# ML estimates for real and hypothetical materials (not simulated directly)

compound; functional; remark; ΔEf [eV atom⁻¹]
amorphous Hf82Ti12Se6 oxide; ML-r²SCAN+rVV10; a learned potential made the glass; -3.56
amorphous B0.53P0.47O1.09N0.587; ML-r²SCAN+rVV10; a learned potential made the glass; -1.83
amorphous Ta0.53Al0.37Y0.1O0.735N0.863; ML-r²SCAN+rVV10; a learned potential made the glass; -2.17
amorphous 28.2Y2O3·55.1HfO2·16.7SiO2; ML-r²SCAN+rVV10; a learned potential made the glass; -3.70
amorphous Mg0.82Nb0.18O0.832N0.292; ML-r²SCAN+rVV10; a learned potential made the glass; -2.37
amorphous Ge25S24Te32Se19; ML-r²SCAN+rVV10; a learned potential made the glass; -0.12
amorphous Si33C51N9O7 (2.469 g/cc); ML-r²SCAN+rVV10; a learned potential made the glass; -0.07
amorphous Ta0.66Si0.34O0.801N1.019; ML-r²SCAN+rVV10; a learned potential made the glass; -1.92
amorphous Hf51Nb49; ML-r2SCAN; a learned potential made the glass; 0.17
amorphous Hf29La20Se29S22; ML-r²SCAN+rVV10; a learned potential made the glass; -1.61
amorphous Fe72Hf11Si17; ML-r2SCAN; a learned potential made the glass; -0.09
amorphous B49Si31Lu14La6 oxide; ML-r²SCAN+rVV10; a learned potential made the glass; -2.94